Estimates for ideal, clean interfaces

1. film of cubic YP (100) on hexagonal MoC (10-10): surrogate r²SCAN+rVV10 work of separation 2.02 J/m²
2. film of orthorhombic IrGe (001) on trigonal Ag2F (10-10): surrogate r²SCAN+rVV10 work of separation 2.2 J/m²
3. film of orthorhombic PtSi (011) on orthorhombic InGaN2 (010) [wurtzite (10-10)]: surrogate r²SCAN+rVV10 (remark: this method failed a lab check: work of separation) work of separation 3.44 J/m²
4. film of cubic NbRuSb (110) on cubic PbS (100): surrogate r²SCAN+rVV10 work of separation 1.55 J/m²
5. film of body-centered cubic Na (110) on post-perovskite CaPtO3 (110): surrogate r²SCAN+rVV10 (remark: this method failed a lab check: work of separation) work of separation 2.67 J/m²
6. film of antifluorite Rh2P (111) on orthorhombic CrSBr (001): surrogate r²SCAN+rVV10 (remark: this method failed a lab check: work of separation) work of separation 0.45 J/m²
7. film of face-centered cubic Pt (111) on orthorhombic CdP2 (010): surrogate r²SCAN+rVV10 (remark: this method failed a lab check: work of separation) work of separation 2.52 J/m²
8. W (110)/Ca-terminated CaSnO3 (010): surrogate r²SCAN+rVV10 (remark: this method failed a lab check: a work of adhesion's change between two substrates) work of separation 1.61 J/m²
9. La(001) on Nb-ended Nb2AlC(0001) (211 MAX structure): surrogate r²SCAN+rVV10 (remark: this method has passed no lab check, and failed one on pairs that react) work of separation 2.89 J/m²
10. film of hexagonal TaB2 (0001) on hexagonal ScTe (10-10): surrogate r²SCAN+rVV10 work of separation 1.6 J/m²
11. film of face-centered cubic Au (110) on rhombohedral PdCoO2 (01-15): surrogate r²SCAN+rVV10 work of separation 2.06 J/m²
12. Pt (111)/HfC (001): surrogate r²SCAN+rVV10 (remark: this method has passed no lab check, and failed one on pairs that react) work of separation 3.63 J/m²
13. Pt (111)/ZnTiO3 (10−14): surrogate r²SCAN+rVV10 (remark: this method failed a lab check: a work of adhesion's change between two substrates) work of separation 1.19 J/m²
14. Pm-3m Ca3SnO(110) on Pmc21 AlGaN2(010) [wurtzite (10-10)]: surrogate r²SCAN+rVV10 work of separation 1.52 J/m²
15. film of NaCl-type NaI (110) on tetragonal Cs2HgO2 (001): surrogate r²SCAN+rVV10 work of separation 0.28 J/m²
16. film of hexagonal Re (10-11) on TiO2 (101) (I41/amd): surrogate r²SCAN+rVV10 (remark: this method failed a lab check: work of separation) work of separation 2.09 J/m²
17. Fm-3m Rh(111) on Pm-3m CsBr(110): surrogate r²SCAN+rVV10 (remark: this method failed a lab check: work of separation) work of separation 0.67 J/m²
18. film of rhombohedral SrCN2 (01-12) on orthorhombic GdScO3 (001): surrogate r²SCAN+rVV10 work of separation 1.44 J/m²
19. film of hexagonal Ta2GaC (0001) on hexagonal MoTe2 (0001): surrogate r²SCAN+rVV10 (remark: this method failed a lab check: work of separation) work of separation 1.68 J/m²
20. P63/mmc NiSb(10-10) on Pbca HfO2(011): surrogate r²SCAN+rVV10 (remark: this method failed a lab check: work of separation) work of separation 0.7 J/m²
21. film of SiO2 (101) (P41212) on tetragonal Ba2ZrO4 (001): surrogate r²SCAN+rVV10 work of separation 2.51 J/m²
22. Y (0001)/MoN (0001): surrogate r²SCAN+rVV10 (remark: this method has passed no lab check, and failed one on pairs that react) work of separation 4.48 J/m²
23. film of hexagonal BN (0001) on rhombohedral CuRhO2 (01-12): surrogate r²SCAN+rVV10 work of separation 0.62 J/m²
24. P63/mcm Y5Ge3(10-10) on P213 CoSi(110): surrogate r²SCAN+rVV10 work of separation 3.16 J/m²